Estimates for ideal, clean interfaces

orthorhombic YGe(111) with a cubic TbHg(111) overlayer by ML-r2SCAN+rVV10 -> W<sub>sep</sub> 2.02 J m⁻²
cubic Cs(110) with a tetragonal NbP(101) overlayer by ML-r2SCAN+rVV10 -> W<sub>sep</sub> 1.34 J m⁻²